Surrogate-model predictions

Zn(0001) on a PbO(001) substrate / surrogate r2SCAN+rVV10 (remark: this method failed a lab check: a work of adhesion's change between two substrates) / work of separation: 0.3 J/m²
YIr2(110) [Fd-3m] on a ZnSnSb2(110) [I-42d] substrate / surrogate r2SCAN+rVV10 (remark: this method failed a lab check: work of separation) / work of separation: 2.7 J/m²
Y2BiO2(101) [I4/mmm] on a Si(111) [Fd-3m] substrate / surrogate r2SCAN+rVV10 (remark: this method failed a lab check: work of separation) / work of separation: 2 J/m²
Pm-3m ScAl3(111) on Fd-3m Si(111) / surrogate r2SCAN+rVV10 (remark: this method failed a lab check: work of separation) / work of separation: 2.4 J/m²
BiSe2(100) [C2/m] on a SrZn2As2(10-11) [P-3m1] substrate / surrogate r2SCAN+rVV10 / work of separation: 0.6 J/m²
Ni3Si(100) [Pm-3m] on an Er(10-10) [P63/mmc] substrate / surrogate r2SCAN+rVV10 / work of separation: 4.1 J/m²
Ti3SiC2(0001) [P63/mmc] on an ErMg(110) [Pm-3m] substrate / surrogate r2SCAN+rVV10 / work of separation: 3.5 J/m²
Cmcm ScSi(111) on I-42d CaGeN2(110) / surrogate r2SCAN+rVV10 (remark: this method failed a lab check: work of separation) / work of separation: 1.7 J/m²
YAlO3(001) [Pnma] on a ScNiBi(110) [F-43m] substrate / surrogate r2SCAN+rVV10 / work of separation: 1.2 J/m²
CaSnO3(01-12) [R-3] on a SrHfO3(101) [Pnma] substrate / surrogate r2SCAN+rVV10 / work of separation: 2.4 J/m²
NbC(100) [Fm-3m] on a LiGa(100) [Fd-3m] substrate / surrogate r2SCAN+rVV10 / work of separation: 1.8 J/m²
SiO2(110) [I-42d] on a Ga2O3(01-12) [R-3c] substrate / surrogate r2SCAN+rVV10 / work of separation: 1.5 J/m²